Properties predicted by machine learning for real and hypothetical materials (not calculations):

* AlCa2N4Sb (I-4), temperature: 300: ML-r²SCAN+rVV10 mean κ_lat at 300 K with no phonon–isotope scattering (r2SCAN phonon BTE) 9 W m-1 K-1
* AlO8RbTi3 (Cm), absolute temperature 300 K: ML-r²SCAN isotopically pure lattice thermal conductivity 5 W m-1 K-1
* Cl4GeSn (Imma), absolute temperature 300 K: ML-r²SCAN+rVV10 isotopically pure lattice thermal conductivity 0.6 W m-1 K-1
* Cd4SSe3 (P-43m), temperature: 300: ML-r²SCAN+rVV10 mean κ_lat at 300 K with no phonon–isotope scattering (r2SCAN phonon BTE) 6 W m-1 K-1
* O3RhSi (C2/c), absolute temperature 300 K: ML-r²SCAN+U isotopically pure lattice thermal conductivity 17 W m-1 K-1
* BaFSbSe2 (P2_1/m), absolute temperature 300 K: ML-r²SCAN isotopically pure lattice thermal conductivity 1.2 W m-1 K-1
* AgGaGeSe4 (I-4), at 300 K: ML-r²SCAN+rVV10 isotopically pure lattice thermal conductivity 2.3 W m-1 K-1
* AgKNpS3 (P-1), absolute temperature 300 K: ML-r²SCAN isotopically pure lattice thermal conductivity 1.5 W m-1 K-1
* Ba2HfSe4 (I4/mmm): ML-r²SCAN mean κ_lat at 300 K with no phonon–isotope scattering (r2SCAN phonon BTE) 1.5 W m-1 K-1
* GaO6PtTa (P4_2nm), absolute temperature 300 K: ML-r²SCAN isotopically pure lattice thermal conductivity 15 W m-1 K-1
* BiFMg2 (Cmcm), temperature: 300: ML-r²SCAN mean κ_lat at 300 K with no phonon–isotope scattering (r2SCAN phonon BTE) 1.5 W m-1 K-1
* LiNO4Ta2 (Cmcm), temperature: 300: ML-r²SCAN mean κ_lat at 300 K with no phonon–isotope scattering (r2SCAN phonon BTE) 8 W m-1 K-1
* Lu2Ge2O7 (Fd-3m), at 300 K: ML-r²SCAN isotopically pure lattice thermal conductivity 5 W m-1 K-1
* HfUCr4Cu4S8 (P1), at 300 K: ML-r²SCAN isotopically pure lattice thermal conductivity 1.4 W m-1 K-1
* Cd7MgTe16 (P-1): ML-r²SCAN+rVV10 mean κ_lat at 300 K with no phonon–isotope scattering (r2SCAN phonon BTE) 0.7 W m-1 K-1
* Cl9Cs3HgMn2 (R-3m), absolute temperature 300 K: ML-r²SCAN+rVV10 isotopically pure lattice thermal conductivity 0.6 W m-1 K-1